Rough figures, taken from calculations and perturbed at random.

Modelling Sn_Zn–V_O in zinc(II) oxide with approximate HSE06, one finds that the E_bind for neutral defects (energy cost of separating the pair) is about 1.2 eV.
For a substitutional As impurity (Ge or Si site) at the Si₀.₅Ge₀.₅-on-Si(111) interface (impurity sheet density 1.95×10¹⁴ cm⁻²) (remark: the alloy is an ordered stand-in), the dopant energy at the interface relative to that in bulk Si₀.₅Ge₀.₅ expected from approximate r²SCAN is 0.0 eV.
In approximate HSE06, the metastable (−1/0) level's depth below the conduction band minimum associated with N_O–Cuᵢ in α-quartz silicon dioxide (P3₂21, #154) is about 0.44 eV.
The approximate HSE06 data give the E_bind for neutral defects (energy cost of separating the pair) for Si_Ga–V_Ga in monoclinic IGZO (P2/m, #10, ordered arrangement of the alloy atoms) (remark: Si_Ga–v_Ga can rearrange into a lower defect; the host may rearrange around v_Ga(0); v_Ga can rearrange into a lower defect) as 2.15 eV.
The unrelaxed work of adhesion that approximate r²SCAN assigns to HfPd/amorphous Al₂O₃ (remark: a learned potential made the glass) is about 2.65 J m-2.
What does approximate HSE06 give for the E_bind for neutral defects (energy cost of separating the pair) of a vacancy of Ge next to a vacancy of Ge in diamond-cubic Ge (Fd-3m) (remark: v_Ge–v_Ge(0) may not be converged)? about 1.5 eV.
When F_O–Nᵢ in monoclinic hafnium dioxide (remark: F_O–N_i can rearrange into a lower defect) is treated with approximate HSE06, the (+3/+4) level relative to the valence band maximum is 0.95 eV.
For the PbFI/In2Se3-down vdW heterojunction, the approximate r2SCAN+rVV10 with HSE06 band edges conduction band step from In₂Se₃-down to PbFI is about -0.06 eV.
The approximate r2SCAN+rVV10 with HSE06 band edges functional places the conduction band step from MoSe₂ to PdSe₂ for the PdSe₂/MoSe₂ vdW heterojunction at 0.3 eV.
This section concerns the interface of Si on Si0.75Ge0.25(001) (remark: the alloy is an ordered stand-in), whose valence band step from Si₀.₇₅Ge₀.₂₅ to Si in approximate HSE06 is -0.12 eV.
For Be in place of Ge or Si at the interface of Si0.5Ge0.5 on Ge(001) (1.55×10¹⁴ per cm²) (remark: the alloy is an ordered stand-in), the approximate r²SCAN energy difference ΔE (substitutional site in the 2nd Ge atomic plane minus main interfacial site) is 0.1 eV.
Applied to Si diffusing interstitially in ordered ferroelectric HZO (q = +4), approximate r²SCAN gives the upper limit on E_mig for 3D diffusion as about 3.40 eV.
The approximate HSE06 data give the partitioning energy (bulk Ge minus bulk Si) for Cl_i at the Ge/Si(111) heterointerface (impurity sheet density 1.95×10¹⁴ cm⁻²) (remark: another sort of site lies lower) as about -0.19 eV.
What does approximate PBE0 give for the metastable (−2/−1) level relative to the valence band maximum of Al_Hf–Sr_Hf in monoclinic hafnium dioxide (P2₁/c, #14) (remark: the host may rearrange around Al_Hf–Sr_Hf(-1))? 2.43 eV.
Approximate r2SCAN+rVV10 with HSE06 band edges valence band step from GaSb to Dy₂O₃ for Dy₂O₃(110)/GaSb(110) (remark: 4f levels left out): -2.65 eV.
Entry for W migration by the vacancy mechanism in Co (P63/mmc, hcp, on Co's site, paired with a vacancy of Co): approximate r²SCAN activation energy for diffusion = about 2.40 eV.
With the approximate HSE06 functional, the dopant energy at the interface relative to that in bulk Al₀.₂₅Ga₀.₇₅N for interfacial Si occupying Al or Ga lattice sites in the Al₀.₂₅Ga₀.₇₅N/GaN(0001) heterostructure (impurity sheet density 2.85×10¹⁴ cm⁻²) works out to about 0.02 eV.
